According to ML-DFT (r2SCAN), monoclinic Cu₂ZnGeSe₂Te₂ [C2] has a mean lattice thermal conductivity with one isotope of each element at 300 K by the Boltzmann equation in r2SCAN of 7 W/(m K).
At the ML-DFT (r2SCAN) level, cubic B₈SbAs₇ [F4̄3m] (for T = 300 K) shows an isotopically pure lattice thermal conductivity of 203 W/(m K).
According to ML-DFT (r2SCAN), monoclinic Mg₃PSe₃S [C2/c] (for T = 300 K) has an isotopically pure lattice thermal conductivity of 2.9 W/(m K).
At the ML-r²SCAN+rVV10 level, monoclinic Cu₂MgSiTe₃Se [Cm] (for T = 300 K) shows an isotopically pure lattice thermal conductivity of 5 W/(m K).
At the ML-DFT (r2SCAN) level, hexagonal Ce₂HTe₂F [P6̄m2] (for T = 300 K) shows an isotopically pure lattice thermal conductivity of 3 W/(m K).
At the ML-DFT (r2SCAN) level, orthorhombic Li₂Hg₃Sn₃O₄N₄ [P222₁] (temperature: 300) shows a mean lattice thermal conductivity with one isotope of each element at 300 K by the Boltzmann equation in r2SCAN of 4 W/(m K).
According to ML-r²SCAN+U, triclinic MnV₂TeO₇ [P1̄] (for T = 300 K) has an isotopically pure lattice thermal conductivity of 5 W/(m K).
According to ML-r²SCAN+rVV10, orthorhombic BeInAsTe [Pca2₁] (for T = 300 K) has an isotopically pure lattice thermal conductivity of 13 W/(m K).
At the ML-DFT (r2SCAN) level, tetragonal Li₆Cd₅SnSb₄ [I4̄] (for T = 300 K) shows an isotopically pure lattice thermal conductivity of 1.5 W/(m K).
According to ML-DFT (r2SCAN), tetragonal LaCeAg₂O₂Te₂ [P4mm] (temperature: 300) has a mean lattice thermal conductivity with one isotope of each element at 300 K by the Boltzmann equation in r2SCAN of 1.2 W/(m K).
At the ML-r²SCAN+U level, monoclinic Ra₄U₂NbO₁₁ [P2₁/c] (for T = 300 K) shows an isotopically pure lattice thermal conductivity of 1.8 W/(m K).
At the ML-r²SCAN+rVV10 level, monoclinic NbCu₂SbTe₂Se₂ [C2/m] (temperature: 300) shows a mean lattice thermal conductivity with one isotope of each element at 300 K by the Boltzmann equation in r2SCAN of 2.7 W/(m K).
At the ML-DFT (r2SCAN) level, RbZn(HTeMn3)2Br [P2/c] (at 300 K) shows an isotopically pure lattice thermal conductivity of 1.0 W/(m K).
According to ML-r²SCAN+U, monoclinic Na₂MgMnO₄ [P2/m] (for T = 300 K) has an isotopically pure lattice thermal conductivity of 15 W/(m K).
At the ML-DFT (r2SCAN) level, monoclinic Ba₄O₃F₂ [C2/m] (for T = 300 K) shows an isotopically pure lattice thermal conductivity of 2.1 W/(m K).
According to ML-DFT (r2SCAN), monoclinic Cs₃MgInSn₃ [Pm] (for T = 300 K) has an isotopically pure lattice thermal conductivity of 0.31 W/(m K).
According to ML-r²SCAN+U, monoclinic ScV₃W₃O₁₈ [Cm] (for T = 300 K) has an isotopically pure lattice thermal conductivity of 1.7 W/(m K).
According to ML-DFT (r2SCAN), cubic K₈SnSb₄ [Fd3̄m] (temperature: 300) has a mean lattice thermal conductivity with one isotope of each element at 300 K by the Boltzmann equation in r2SCAN of 0.8 W/(m K).
According to ML-DFT (r2SCAN), hexagonal TiSbHS₃ [P6₃/m] (for T = 300 K) has an isotopically pure lattice thermal conductivity of 2.6 W/(m K).
According to ML-DFT (r2SCAN), cubic Si₁₄AsP [Fm3̄m] (for T = 300 K) has an isotopically pure lattice thermal conductivity of 44 W/(m K).
At the ML-DFT (r2SCAN) level, hexagonal K₆MgCl₈ [P6₃/mmc] (temperature: 300) shows a mean lattice thermal conductivity with one isotope of each element at 300 K by the Boltzmann equation in r2SCAN of 0.8 W/(m K).
According to ML-r²SCAN+rVV10, orthorhombic RbPSeS₂ [Immm] has a mean lattice thermal conductivity with one isotope of each element at 300 K by the Boltzmann equation in r2SCAN of 0.7 W/(m K).
According to ML-r²SCAN+rVV10, SrAsO3 [P1] has a mean lattice thermal conductivity with one isotope of each element at 300 K by the Boltzmann equation in r2SCAN of 1.3 W/(m K).
At the ML-DFT (r2SCAN) level, hexagonal AgNbS₂ [P6₃/mmc] (for T = 300 K) shows an isotopically pure lattice thermal conductivity of 14 W/(m K).
At the ML-r²SCAN+rVV10 level, La3NiSiS7 [P-1] (at 300 K) shows an isotopically pure lattice thermal conductivity of 1.7 W/(m K).
According to ML-r²SCAN+rVV10, tetragonal RbWP₂S₇ [P4/nmm] (for T = 300 K) has an isotopically pure lattice thermal conductivity of 0.6 W/(m K).
According to ML-r²SCAN+rVV10, tetragonal BeCu₂Si₄Te₆Se₄ [I4̄2m] has a mean lattice thermal conductivity with one isotope of each element at 300 K by the Boltzmann equation in r2SCAN of 3.1 W/(m K).
According to ML-r²SCAN+U, tetragonal MnSbF₄ [I4₁/amd] (for T = 300 K) has an isotopically pure lattice thermal conductivity of 1.4 W/(m K).
At the ML-r²SCAN+rVV10 level, monoclinic In₃SbS₃ [Cm] (for T = 300 K) shows an isotopically pure lattice thermal conductivity of 1.9 W/(m K).
According to ML-r²SCAN+rVV10, EuDyCuS3 [Pnma] (at 300 K) has an isotopically pure lattice thermal conductivity of 2.4 W/(m K).
At the ML-r²SCAN+rVV10 level, Li2HfSe3 [C2/m] shows a mean lattice thermal conductivity with one isotope of each element at 300 K by the Boltzmann equation in r2SCAN of 1.8 W/(m K).
According to ML-DFT (r2SCAN), rhombohedral Lu₃BO₆ [R3̄] has a mean lattice thermal conductivity with one isotope of each element at 300 K by the Boltzmann equation in r2SCAN of 8 W/(m K).